Estimates, from a fitted model

For each compound: ML-estimated lattice parameter a [Å]; ML-estimated thermal conductivity [W/m·K]; ML-estimated highest zone-centre phonon frequency [wavenumbers]
P-3 CdGe2C6N6 | 8.3 3.38 2182
P-3m1 Ba(AlF)2 | 4.27 7.4 386
F-43m TiRuBi | 6.15 8.6 243
R-3m BaMo2 | 6.4 13.0 257
P-62m BaCuGe | 4.64 5.5 210
R-3 EuBr3 | 7.4 1.17 185
Fd-3m Pb2IrSe0.1Sb0.9O6.5 | 10.2 1.70 759
P63/mmc Hf2NiP | 4.08 16.6 363